Machine-learning estimates, not calculations

formula  space group  system  functional  association energy ((La_Hf–V_Hf)^{5-} formed from La_Hf^{-} + V_Hf^{4-}, energy released on pairing) [eV]
monoclinic hafnia  No. 14  V_Hf-La_Hf complex  ML-predicted HSE06  -0.21